Machine-learning estimates, not calculations

According to estimated r²SCAN+rVV10, Cu(111) on top of Ta2O5(111) (B-type pentoxide type) (remark: this method failed a lab check: a work of adhesion's change between two substrates) has a separation work of 0.93 J/m².